Values estimated by a neural network.

| formula | space group | system | method | remark | result |
|---|---|---|---|---|---|
| amorphous Sn19Sb31Se27Zr23 | - | - | ML-r²SCAN+rVV10 | a learned potential made the glass | Young's modulus 43 GPa |
| Nb₃SBr₇ | P3m1, #156 | P-on-Br substitution | ML-hybrid DFT (HSE06) | further charges may be stable | transition level above valence band (0/-1) 1.1 eV |
| Sr₃Mg₂Al₉ | Pmmn, #59 | (0 3 1) face | ML-DFT (r2SCAN) | - | work function 3.5 eV |
| Pm-3m ScF₃(100)/Pa-3 PtAs₂(110) heterointerface | - | - | ML-r²SCAN+rVV10 with HSE06 band edges | - | valence offset (film less substrate) -5.7 eV |
| Fd-3m Ca₂Nb₂O₇(110) on top of Pnma Ca₂SiO₄(010), fit 2 | - | - | ML-r²SCAN+rVV10 | this method failed a lab check | work of separation 1.4 J/m² |
| In10Ga4Sn3Bi3 | P-4 | - | ML-r²SCAN+rVV10 | - | bulk modulus 45 GPa |
| NaLi₇ThW₃S₁₅ | Pna2₁, #33 | - | ML-DFT (r2SCAN) | - | energy of formation -1.2 eV per atom |
| a-Ga₀.₂₄Ge₀.₂₅As₀.₁₉Se₀.₃₂ | - | - | ML-r²SCAN+rVV10 | a learned potential made the glass | Young's modulus 49 GPa |
| copper molybdate | P-1, #2 | - | ML-r²SCAN+U | - | shear modulus 46 GPa |
| MgHfPdAg | F-43m | - | ML-DFT (PBEsol) | - | predicted band gap 0.0 eV |
| Fm-3m Ag(111) on a Pmc2₁ ScAlN₂(010) [wurtzite (10-10)] substrate | - | - | ML-r²SCAN+rVV10 with HSE06 band edges | this method failed a lab check | electron barrier 2.6 eV |
| ZrO₂/largely disordered AlV interface | - | - | ML-DFT (r2SCAN) | a learned potential made the glass | unrelaxed work of separation 2.8 J/m² |
| Cu2ZnIn2S5 | Cm | neutral In vacancy, In-rich | ML-r²SCAN+rVV10 | - | defect formation energy 2.3 eV |
| Ca₆Te₅S | C2/m, #12 | (3 1 -1) face, from the bulk band edges | ML-r²SCAN+rVV10 | - | ionization potential 4.7 eV |
| monolayer SnO on HfSiS | - | - | ML-r²SCAN+rVV10 | - | unrelaxed work of separation 0.3 J/m² |
| CaCu₉In₂ | R-3m, #166 | - | ML-DFT (r2SCAN) | - | predicted band gap 0.0 eV |